silicon (111)–Ti3Pt5 interface by ML-r2SCAN → interface energy 0.24 J/m²
Al0.25In0.75P–germanium heterointerface, coherently strained to (110)-oriented Ge by ML-HSE06 + spin-orbit coupling (remark: this method failed a lab check) → valence band offset ΔEv (positive if lower in the second layer) -1.01 eV
cubic titanium carbide (100)/tetragonal zirconia (001) interface by ML-r²SCAN+rVV10 with HSE06 band edges (remark: this method failed a lab check) → n-type barrier height 1.91 eV
amorphous Si65Fe18Sr17 oxide by ML-r²SCAN+rVV10 (remark: a learned potential made the glass) → formation energy per atom -2.94 eV/atom
BaCo2NSi2O10 [P21/m] by ML-HSE06 → predicted bandgap 2.87 eV
DyMgIn [P-62m] by ML-r2SCAN (remark: 4f levels left out) → predicted bandgap 0.00 eV
Ba4H5BrN2O4 [P21/c] by ML-r²SCAN+rVV10 → electron band mass 0.99 m_0
(2 0 -1)-oriented Ba2CuSi2 surface [C2/m] by ML-r2SCAN → surface energy per unit area 0.41 J/m²